amorphous Al₀.₇Ca₀.₃O₁.₃₅/1L-WSe₂ by ML-r²SCAN with hybrid band edges (remark: a learned potential made the glass; this method failed a lab check) => conduction band offset (insulator minus the semiconductor) 2.20 eV
BaGe₂O₄ in P3, No. 143 by ML-r²SCAN => shear modulus G 26.7 GPa
C₆H₄I₂ in P2₁/c, No. 14 by ML-r²SCAN+rVV10 => conduction-band effective mass 2.34 m0
PbSn₃Br₈ in R3̄m, No. 166 by ML-r²SCAN+rVV10 => conduction-band effective mass 0.46 m0
RuVO4 in Pnma, (010) surface, from the bulk band edges by ML-HSE => IP 7.22 eV
a-Si27.9Zn4.2La3.2O64.7 by ML-r²SCAN+rVV10 (remark: a learned potential made the glass) => ΔE_form -2.93 eV/atom
Cr₂InCu₃Ag₆Se₁₂ in I4̄2m, No. 121 by ML-r²SCAN => formation energy from the elements -0.28 eV/atom
C5H7ClO2 in P212121 by ML-r²SCAN+rVV10 => effective hole mass 9.5 m0